Surrogate-model predictions

B on Si's site next to interstitial Mn in 4H-SiC (P63mc) was studied in ML-hybrid DFT (HSE06), where its E$_{bind}$ for (B$_\text{Si}$–Mn$_\text{i}$)′ from B$_\text{Si}$′ + Mn$_\text{i}^{×}$ (isolated defects minus complex) equals 0.95 eV.
Interstitial Li next to interstitial N in monoclinic HfO2 (P21/c) was studied in ML-predicted hybrid DFT (HSE06), where its E$_{bind}$ for (Li$_\text{i}$–N$_\text{i}$)$^{••}$ from Li$_\text{i}^{•}$ + N$_\text{i}^{•}$ (isolated defects minus complex) equals 0.04 eV.
C on O's site next to interstitial H in alpha-quartz GeO2 (P3121) was studied in estimated hybrid DFT (HSE06), where its E$_{bind}$ for (C$_\text{O}$–H$_\text{i}$)$^{•}$ from C$_\text{O}^{×}$ + H$_\text{i}^{•}$ (isolated defects minus complex) equals 0.66 eV.
Y on In's site next to Zn on In's site in bixbyite In2O3 (Ia-3) was studied in ML-hybrid DFT (HSE06), where its E$_{bind}$ for E$_F$ at the CBM (isolated defects minus complex) equals 0.08 eV.
Interstitial Hf (Hf$_\text{i}$) diffusion in zinc-blende AsB (net charge 0) was studied in ML-estimated DFT (r2SCAN), where its migration barrier equals 1.96 eV.
Within surrogate hybrid DFT (HSE06), Te on N's site next to interstitial H in wurtzite AlN (P63mc) is found to have an E$_{bind}$ for neutral pair from neutral constituents (isolated defects minus complex) of 3.98 eV.
Within surrogate DFT (r2SCAN), diffusion of Zr-site Zn via Zr vacancies in monoclinic O$_2$Zr (net charge -4) is found to have a migration barrier of 2.59 eV.
A S substitutional neighboring the vanadium interstitial in Si was studied in ML-estimated hybrid DFT (HSE06) (remark: shallow levels aren't counted), where its (2+/1+) thermodynamic transition level above the valence band edge equals 0.04 eV.
Within ML-hybrid DFT (HSE06), a vacancy of Al next to interstitial O in α-Al2O3 (R-3c) (remark: shallow levels aren't counted) is found to have a (2+/1+) thermodynamic transition level above the valence band edge of 0.71 eV.
Interstitial Al (Al$_\text{i}$) diffusion in diamond-cubic C (singly negative) was studied in estimated DFT (r2SCAN), where its migration barrier equals 3.3 eV.
Hf on Ga's site next to Sc on Ga's site in wurtzite GaN (P63mc) was studied in ML-hybrid DFT (HSE06), where its E$_{bind}$ for (Hf$_\text{Ga}$–Sc$_\text{Ga}$)$^{•}$ from Hf$_\text{Ga}^{•}$ + Sc$_\text{Ga}^{×}$ (isolated defects minus complex) equals 0.1 eV.
Within ML-hybrid DFT (HSE06), a vacancy–K defect pair (V$_\text{Si}$–K$_\text{i}$) in low quartz (O$_2$Si) is found to have an E$_{bind}$ for (V$_\text{Si}$–K$_\text{i}$)$^{•}$ from V$_\text{Si}^{×}$ + K$_\text{i}^{•}$ (isolated defects minus complex) of 1.13 eV.
An Al–Fe defect pair (Al$_\text{Ge}$–Fe$_\text{i}$) in Ge was studied in ML-estimated hybrid DFT (HSE06) (remark: shallow levels aren't counted), where its (1+/0) thermodynamic transition level below the conduction band edge equals 0.71 eV.
Ni on B's site next to O on N's site in h-BN (P63/mmc) was studied in ML-predicted hybrid DFT (HSE06), where its E$_{bind}$ for (Ni$_\text{B}$–O$_\text{N}$)$^{•}$ from Ni$_\text{B}^{×}$ + O$_\text{N}^{•}$ (isolated defects minus complex) equals 1.26 eV.
A Ga–Zn defect pair (GaS–ZnMo) in molybdenite (MoS$_2$) (P6$_3$/mmc, hexagonal) was studied in surrogate hybrid DFT (HSE06), where its E$_{bind}$ for E$_F$ at the CBM (isolated defects minus complex) equals 0.08 eV.
Within estimated hybrid DFT (HSE06), a vacancy–F defect pair (V$_\text{Zn}$–F$_\text{i}$) in SeZn is found to have an E$_{bind}$ for (V$_\text{Zn}$–F$_\text{i}$)$^{•}$ from V$_\text{Zn}^{×}$ + F$_\text{i}^{•}$ (isolated defects minus complex) of 1.16 eV.
Within ML-hybrid DFT (HSE06), Ga on Ge's site next to Se on Si's site in zinc-blende SiGe (F-43m) (an ordered alloy) is found to have an E$_{bind}$ for neutral pair from neutral constituents (isolated defects minus complex) of 1.52 eV.
Te migration by the interstitial mechanism in HfZrO4 (Pc) (ordered ferroelectric, charge +2) was studied in ML-estimated hybrid DFT (HSE06), where its migration barrier equals 1.69 eV.
Within surrogate DFT (r2SCAN), Lu migration by the vacancy mechanism in Ga2O3 (C2/m) (β-phase, on Ga's site, paired with a vacancy of Ga, charge -3) is found to have a migration barrier of 2.12 eV.
Within ML-hybrid DFT (HSE06), Mg on Zn's site next to Si on O's site in InGaZnO4 (P2/m) (an ordered alloy) is found to have an E$_{bind}$ for neutral pair from neutral constituents (isolated defects minus complex) of -0.19 eV.
Within ML-hybrid DFT (HSE06), an In–Zr defect pair (InSc–ZrSc) in C-type O$_3$Sc$_2$ is found to have an E$_{bind}$ for (In$_\text{Sc}$–Zr$_\text{Sc}$)′′′ from In$_\text{Sc}$′′ + Zr$_\text{Sc}$′ (isolated defects minus complex) of -0.1 eV.
Within surrogate DFT (r2SCAN), Co migration by the interstitial mechanism in Si2N2O (Cmc21) (orthorhombic, charge +3) is found to have a migration barrier of 0.77 eV.
A Ta–vacancy defect pair (TaAl–VAl) in AlAs was studied in surrogate hybrid DFT (HSE06) (remark: shallow levels aren't counted), where its (1-/2-) thermodynamic transition level above the valence band edge equals 1.74 eV.
Within ML-estimated hybrid DFT (HSE06), Ba on Y's site next to C on Y's site in cubic Y2O3 (Ia-3) (remark: shallow levels aren't counted) is found to have a (1+/0) thermodynamic transition level above the valence band edge of 1.16 eV.